{"formula": "amorphous SiO2/HfO2 gate stack with 50% Al–50% V oxide dipole layer", "xc": "ML-DFT (r2SCAN)", "remark": "a learned potential made the glass; this method failed a lab check; the HfO2 is largely crystalline", "threshold voltage shift [V]": 0.029}
{"formula": "amorphous SiO2/HfO2 gate stack with 75% B–25% Ho oxide dipole layer", "xc": "ML-DFT (r2SCAN)", "remark": "a learned potential made the glass; this method failed a lab check; the HfO2 is largely crystalline", "threshold voltage shift [V]": -0.215}
{"formula": "amorphous SiO2–HfO2 dielectric stack whose neodymium oxide interlayer contains 3.6×10¹⁴ cations per square centimetre", "xc": "ML-DFT (r2SCAN)", "remark": "a learned potential made the glass; this method failed a lab check; the HfO2 is largely crystalline", "threshold voltage shift [V]": -0.574}
{"formula": "amorphous SiO2/HfO2 with an oxide layer of 75% P and 25% La", "xc": "ML-DFT (r2SCAN)", "remark": "a learned potential made the glass; this method failed a lab check; the HfO2 is largely crystalline", "threshold voltage shift [V]": -0.541}
{"formula": "amorphous SiO2/HfO2 gate stack with 75% Zr–25% P oxide dipole layer", "xc": "ML-DFT (r2SCAN)", "remark": "a learned potential made the glass; this method failed a lab check; the HfO2 is largely crystalline", "threshold voltage shift [V]": -0.179}
{"formula": "amorphous SiO2/HfO2 with an oxide layer of 75% Ho and 25% Ti", "xc": "ML-DFT (r2SCAN)", "remark": "a learned potential made the glass; this method failed a lab check; the HfO2 is largely crystalline", "threshold voltage shift [V]": -0.246}
{"formula": "amorphous SiO2/HfO2 gate stack with 75% Sr–25% Ta oxide dipole layer", "xc": "ML-DFT (r2SCAN)", "remark": "a learned potential made the glass; this method failed a lab check; the HfO2 is largely crystalline", "threshold voltage shift [V]": -0.932}
{"formula": "amorphous SiO2/HfO2 with an oxide layer of 50% Nd and 50% Ta, at 3.6×10¹⁴ cations/cm²", "xc": "ML-DFT (r2SCAN)", "remark": "a learned potential made the glass; this method failed a lab check; the HfO2 is largely crystalline", "threshold voltage shift [V]": -0.300}
{"formula": "amorphous SiO2/HfO2 stack with a layer of niobium oxide", "xc": "ML-DFT (r2SCAN)", "remark": "a learned potential made the glass; this method failed a lab check; the HfO2 is largely crystalline", "threshold voltage shift [V]": -0.238}
{"formula": "amorphous SiO2/HfO2 with an oxide layer of 75% Sm and 25% Sc", "xc": "ML-DFT (r2SCAN)", "remark": "a learned potential made the glass; this method failed a lab check; the HfO2 is largely crystalline", "threshold voltage shift [V]": -0.424}
{"formula": "amorphous SiO2/HfO2 gate stack with 75% Ge–25% Ba oxide dipole layer", "xc": "ML-DFT (r2SCAN)", "remark": "a learned potential made the glass; this method failed a lab check; the HfO2 is largely crystalline", "threshold voltage shift [V]": -0.517}
{"formula": "amorphous SiO2–HfO2 dielectric stack whose Dy–Y–O interlayer contains 3.6×10¹⁴ cations per square centimetre (50% Dy and 50% Y)", "xc": "ML-DFT (r2SCAN)", "remark": "a learned potential made the glass; this method failed a lab check; the HfO2 is largely crystalline", "threshold voltage shift [V]": -0.390}